Estimates for ideal, clean interfaces

Fm-3m CoSi2(110) on Pm-3m RuAl(110) | ML-predicted r2SCAN+rVV10 | work of separation (WoS) 4.46 J m⁻²
tetragonal FePd (001)/NaCl-type PaN (111) junction | ML-predicted r2SCAN+rVV10 | work of separation (WoS) 3.93 J m⁻²
Pnma NiSi(001) on P4/mbm YB4(001) | ML-predicted r2SCAN+rVV10 | work of separation (WoS) 3 J m⁻²
Pm-3m NbO(110) on P63/mmc CaIn2P2(10-10) | ML-predicted r2SCAN+rVV10 (remark: this method failed a lab check: work of separation) | work of separation (WoS) 1.07 J m⁻²